{"compound": "ordered Mg0.125Zn0.875Te", "space_group": "F-43m", "system": "interstitial Mg diffusion, ion charge: 2, path: the easiest", "method": "ML-HSE06 on a learned potential's paths", "migration energy ΔE_m [eV]": 0.6}
{"compound": "HfP3Pd2Rh", "space_group": "P312", "system": "pair of Pd_Rh and Rh_Pd antisite defects, charge: 0", "method": "ML-r2SCAN", "total energy change on exchanging the positions of two nearby atoms [eV]": 0.4}
{"compound": "Rb2LiSbF6", "space_group": "Fm-3m", "method": "ML-r2SCAN", "estimated E_gap [eV]": 4.8}
{"compound": "In0.0625Al0.25Ga0.6875N–AlGaN (50% Al) heterointerface on a (0001) Al0.1875Ga0.8125N substrate", "method": "ML-HSE06 with spin–orbit coupling", "remark": "this method failed a lab check", "ΔE_c (second layer relative to the first layer) [eV]": 0.5}
{"compound": "ErPt3Al5", "space_group": "Pnma", "method": "ML-r2SCAN", "remark": "4f levels left out", "estimated E_gap [eV]": 0.0}
{"compound": "orthorhombic ZnSb(010) grown on cubic La2Hf2O7(110)", "method": "ML-r2SCAN+rVV10 with HSE06 band edges", "ΔE_v (film relative to the substrate) [eV]": 3.3}
{"compound": "melt-quenched amorphous Si–Al–Sr–O–N (16.5 at.% Si, 13.2 at.% Al, 11.5 at.% Sr, 48.3 at.% O and 10.6 at.% N)", "method": "ML-r2SCAN", "remark": "a learned potential made the glass", "static relative permittivity ε_r": 9}
{"compound": "Pd5Ag3", "space_group": "Pmmn", "system": "(101) surface", "method": "ML-r2SCAN", "surface energy per unit area [J m-2]": 1.4}
{"compound": "fcc Ag(111) contact to trigonal Sm2O2Se(01-11)", "method": "ML-r2SCAN+rVV10 with HSE06 band edges", "remark": "this method failed a lab check; 4f levels left out", "n-type SBH [eV]": 1.3}
{"compound": "Sr4GeTe2", "space_group": "I4_1/amd", "system": "(112) surface", "method": "ML-r2SCAN", "ionisation energy [eV]": 2.7}
{"compound": "PtSnO4", "space_group": "P-1", "system": "Sb_Sn, in the growth that favours it most", "method": "ML-r2SCAN with HSE06 band edges", "remark": "further charges may be stable", "defect formation enthalpy with the Fermi energy at midgap [eV]": -0.3}
{"compound": "hcp molybdenum", "system": "isolated P solute atom", "method": "ML-r2SCAN+rVV10", "impurity solution energy relative to its pure element [eV]": -0.2}
{"compound": "amorphous Al43Mg34Ta23 oxide", "method": "an ML model of a learned potential", "density ρ [g/cc]": 4.6}
{"compound": "Zr2VAg4P3O16", "space_group": "P-3", "method": "ML-HSE06", "estimated E_gap [eV]": 2.6}
{"compound": "Ba2CuF6", "space_group": "Cmce", "system": "(100) surface, from the bulk band edges", "method": "ML-r2SCAN", "ionisation energy [eV]": 6.9}
{"compound": "Ba2AlNi3", "space_group": "Amm2", "system": "(001) surface", "method": "an ML model of the study of adsorption in HSE06+D4 (starting from r2SCAN's structures)", "adsorption energy of nitrogen from HSE06 with the D4 dispersion correction [eV]": -0.5}